ML-r²SCAN predicts that La₃IrAl (#12) has an interband imaginary permittivity ε″ at 0.5 eV of 70.